Estimated by a model fitted to DFT

formula & theory & remark & result \\
\hline
film of CuPd(110) on NbC(001) & ML-estimated r2SCAN+rVV10 & this method has passed no lab check, and failed one on pairs that react & ideal work of separation (W$_{sep}$) 2.68 J/m2 \\
Pm-3m MgAg(110) on I4/mmm TiGa3(112) & ML-estimated r2SCAN+rVV10 & - & separation work 1.88 J/m2 \\
hexagonal ScB$_{2}$(10$\bar{1}$1)/orthorhombic PtGe(011) interface & ML-estimated r2SCAN+rVV10 & - & separation work 2.42 J/m2 \\
antiperovskite Ti$_{3}$InN(100)/cubic MgAu(110) interface & ML-estimated r2SCAN+rVV10 & - & separation work 2.14 J/m2 \\
Sc(0001) on Al2SiO5(001) (andalusite structure) & ML-estimated r2SCAN+rVV10 & this method failed a lab check: a work of adhesion's change between two substrates & ideal work of separation (W$_{sep}$) 2.34 J/m2 \\
tetragonal BiOF(001)/monoclinic LaTaO$_{4}$(001) interface & ML-estimated r2SCAN+rVV10 & - & separation work 0.89 J/m2 \\
Fm-3m ScSb(100) on Pm-3m Ni3Si(111) & ML-estimated r2SCAN+rVV10 & - & separation work 2.28 J/m2 \\
rhombohedral Y$_{2}$C(0001)/hexagonal YB$_{2}$(10$\bar{1}$1) interface & ML-estimated r2SCAN+rVV10 & - & separation work 2.2 J/m2 \\
D022 NbGa$_{3}$(001)/cubic ZrO$_{2}$(110) interface & ML-estimated r2SCAN+rVV10 & this method failed a lab check: work of separation & separation work 1.46 J/m2 \\
Fm-3m HfB12(111) on P6/mmm FeSn(0001) & ML-estimated r2SCAN+rVV10 & - & separation work 5.19 J/m2 \\
cubic ZrIr$_{3}$(100)/orthorhombic CaZrO$_{3}$(010) interface & ML-estimated r2SCAN+rVV10 & this method failed a lab check: work of separation & separation work 2.64 J/m2 \\
AgMg(110) on VB(101) (CrB structure) & ML-estimated r2SCAN+rVV10 & this method has passed no lab check, and failed one on pairs that react & ideal work of separation (W$_{sep}$) 2.46 J/m2 \\
hexagonal SrAgP(10$\bar{1}$4)/cubic KCl(100) interface & ML-estimated r2SCAN+rVV10 & - & separation work 0.44 J/m2 \\
tetragonal MnPd(001)/zircon-type HfSiO$_{4}$(101) interface & ML-estimated r2SCAN+rVV10 & this method failed a lab check: work of separation & separation work 1.5 J/m2 \\
cubic ScPt$_{3}$(111)/TiSi$_{2}$(010) [Fddd] interface & ML-estimated r2SCAN+rVV10 & - & separation work 3.86 J/m2 \\
hexagonal Pm(0001)/C40 TaGe$_{2}$(0001) interface & ML-estimated r2SCAN+rVV10 & - & separation work 2.95 J/m2 \\